Surrogate-model predictions

Na replacing a Si atom next to a H_i interstitial in α-quartz SiO2 was studied in estimated HSE06 (remark: shallow levels aren't counted), where its E_C − ε(+1/0) equals 6.67 eV.